Estimated by a model fitted to DFT

When Al in interstitial configuration in charge state 0 in Si (diamond-cubic) is calculated with ML-estimated r2SCAN, the migration energy is 1.33 eV.
We ran ML-estimated r2SCAN on diffusing C interstitials carrying total charge +4 in GeO2 (α-quartz) and found that its kinetic barrier to long-range diffusion is 1.42 eV.